a-Ge20Sb15Se52Te13; an ML model of a learned potential; density ρ: 4.66 g/cc
amorphous Mg65As35 oxynitride with 29% N; an ML model of a learned potential; density ρ: 3.50 g/cc
a-As23Si4Te73; an ML model of a learned potential; density ρ: 5.46 g/cc
a-Al0.79Si0.21O1.605; an ML model of a learned potential; density ρ: 2.78 g/cc
amorphous Al38Si32Y30 oxide; an ML model of a learned potential; density ρ: 3.46 g/cc
a-Si0.52Ta0.48O2.24; an ML model of a learned potential; density ρ: 4.42 g/cc
a-Sb13Se73Te14; an ML model of a learned potential; density ρ: 4.80 g/cc
a-SiTiOxNy (Si:Ti = 87:13, O:N = 95:5); an ML model of a learned potential; density ρ: 2.31 g/cc